Output of a DFT surrogate:

glassy Fe57Au35Nb8 (at.%) by ML-DFT (r2SCAN) (remark: a learned potential made the glass; the modulus is about 15% above a fully relaxed glass's) => Young's modulus 99 GPa
glassy Co42Zn29B29 (at.%) by ML-DFT (r2SCAN) (remark: a learned potential made the glass; the modulus is about 15% above a fully relaxed glass's) => Young's modulus 150 GPa
amorphous Zn41Ta38Sn21 oxide by ML-r²SCAN+rVV10 (remark: a learned potential made the glass) => Young's modulus 102 GPa
Ta2O5–Bi2O3–SiO2 glass (34.4 mol% Ta2O5, 29.5 mol% Bi2O3, 36.1 mol% SiO2) by ML-r²SCAN+rVV10 (remark: a learned potential made the glass) => Young's modulus 67 GPa